Learned estimates of DFT results for materials that may not exist (not calculations):

Formula, Space group, Method, Remark, Result
Ag1 Si2 Zr1 (110), "P4/nmm, #129", ML-r2SCAN, -, specific surface energy 1.49 J/m2
V₃B₄ (001) deposited on Ni₂Ge (100), -, ML-r2SCAN+rVV10, this method failed a lab check, work of interfacial separation 4.54 J/m2